Values estimated by a neural network for known or invented materials.

[ML-r²SCAN with HSE06 band edges] Ge(TeO3)2 [P21/c], F on O's site (remark: further charges may be stable): trap level E_t − E_v (+/0) = 3.17 eV